{"compound": "Fe₀.₇₅B₀.₁₂P₀.₀₉Ta₀.₀₄ glass", "method": "ML-DFT-r2SCAN", "remark": "a learned potential made the glass", "E_form [eV per atom]": -0.03}